Estimates, from a fitted model

For each compound: ML-estimated fundamental gap [electron-volts]; ML-estimated shear modulus [GPa]
AuF1.4Cl0.6 = 1.98 11
monoclinic CsAlSe2 (space group C2/c, #15) = 3.64 7.0
phosphorus(V) sulfide = 3.08 8
CsYCdTe3 = 1.82 12
K0.9Na0.1Ti2F7 = 5.78 31
Ca2MnTi2O7 = 2.40 68
LiCa0.5Mg0.5AlF6 = 12.24 41
Gd0.66Y0.34MnO3 = 1.26 74
BaTe0.92Se0.08 = 3.11 19
Ga6Se10Sn = 2.44 19
CoS6O13 = 3.30 13
Na3Ni(InS2)5 = 1.97 21
Ag0.6167Au0.2643In5.544Se7.575 = 1.23 15
In2S2I2SeO11 = 3.84 15
In2HgSe0.4S3.6 = 1.71 21
CsMgScF6 = 8.96 29
As2MnS4 = 1.82 13
Li3BaMnN3 = 1.05 46
CrCuI2Cl3 = 1.30 10
PdTi0.25Ru0.75O3 (space group P21/m) = 0.29 67
GdP2 = 0.79 50
Be2Sn2As3N = 0.92 48
tetragonal Pb0.96Sr0.04ClF (space group P4/nmm, #129) = 4.86 19
cubic SbO2Cl (space group Pm-3m, #221) = 3.07 33